Properties predicted by machine learning for materials that may not exist.

ML-r2SCAN+rVV10 predicts that a neutral Te vacancy in ScSb3Te6 in R-3m (Te-rich) has a formation enthalpy of 1.6 eV.

ML-G0W0 with spin-orbit coupling gives Ba3Sr3Si2GeO12 in P-1, triclinic an estimated bandgap energy of 6.8 eV.

ML-r2SCAN meta-GGA gives BaRhGeMg in Fm-3m, cubic a plasma frequency of 4.4 eV.

ML-r2SCAN+rVV10 gives ZnSc2As2I2 in Pmn21 a shear modulus μ of 19 GPa.

ML-r2SCAN meta-GGA gives the FePt/AlGaAs2(001) metal-semiconductor junction an interfacial energy σ of 1.0 J/m^2.

ML-r2SCAN+rVV10 gives RuB2(110) (ruthenium diboride type) covered by Sn(100) (remark: this method failed a lab check) an ideal work of separation of 1.8 J/m^2.

ML-r2SCAN+rVV10 with HSE06 band edges predicts that the 1L ZrNCl/AuIn2(111) interface (remark: this method failed a lab check) has a Φ_Bn of 0.2 eV.

ML-r2SCAN+rVV10, without spin-orbit coupling, averaged at 300 K, over all directions predicts that NaH in Fm-3m, cubic has a direction-averaged hole mass of 1.4 m₀.

ML-r2SCAN meta-GGA gives neutral V_{Zr} in SmScHgZr in F-43m, cubic (zirconium chemical potential at its upper limit) a formation enthalpy of 1.0 eV.

ML-r2SCAN+rVV10 predicts that bilayer Nb2CuSe4 (remark: this method failed a lab check) has a W_sep of 0.40 J/m^2.

ML-r2SCAN with HSE06 band edges gives Y2C on Si(001), with segregated La (remark: this method failed a lab check) a Φ_Bn of 0.2 eV.

ML-r2SCAN meta-GGA predicts that Pd6Pt2Sb in Immm, orthorhombic has a plasma frequency of 3.8 eV.

ML-r2SCAN meta-GGA gives 61.1SiO2–19.8B2O3–19.2TiO2 glass (mol%) (remark: a learned potential made the glass) a zero-frequency dielectric constant of 4.7.

ML-DFT (PBEsol) predicts that Y5CuBi3 in P6_3/mcm, hexagonal has a B_0 of 69 GPa.

ML-r2SCAN meta-GGA gives amorphous Al70Ge30 oxide (remark: a learned potential made the glass) a formation energy per atom (ΔE_f) of -2.8 eV atom⁻¹.

ML-r2SCAN+rVV10 gives 67.5SiO2–17.2Al2O3–15.2B2O3 glass (mol%) (remark: a learned potential made the glass) a density of 2.3 g/cm³.

ML-r2SCAN+rVV10 gives La2SiO5(100) (X1 oxyorthosilicate type) covered by Au(111) (remark: this method failed a lab check) an ideal work of separation of 0.8 J/m^2.

ML-r2SCAN meta-GGA gives an amorphous SiO2/HfO2 gate stack with 75% Lu–25% Eu oxide dipole layer (remark: a learned potential made the glass; this method failed a lab check; the HfO2 is largely crystalline) a gate threshold voltage shift of -0.30 V.

ML-r2SCAN+rVV10 predicts that Ca4SiTe8Pb3 in R-3m, rhombohedral has an estimated bandgap energy of 1.2 eV.

ML-r2SCAN+rVV10 with HSE06 band edges predicts that tetragonal AgTaF6(102) with an orthorhombic SrCaSi(001) overlayer has a valence band lineup (SrCaSi measured from AgTaF6) of 3.7 eV.

ML-r2SCAN meta-GGA gives non-crystalline Co55Ni25B20 (remark: a learned potential made the glass) a formation energy per atom (E_form) of 0.0 eV atom⁻¹.

ML-r2SCAN+rVV10 gives the 1L SnS2/Ru(10-10) interface an ideal work of separation (unrelaxed) of 7.2 J/m^2.

ML-r2SCAN with HSE06 band edges gives the Cr/AlGaN2(0001) metal-semiconductor junction (remark: this method failed a lab check) a Φ_Bn of 1.5 eV.

ML-r2SCAN meta-GGA predicts that non-crystalline Fe57B15Ni19Ta9 (remark: a learned potential made the glass) has a density of 9.0 g/cm³.